Surrogate-model predictions

ML-r²SCAN+rVV10 gives body-centered cubic Mo (110) on a hexagonal Nb₃Te₄ (101̄0) substrate a work of interfacial separation of 2.14 J/m².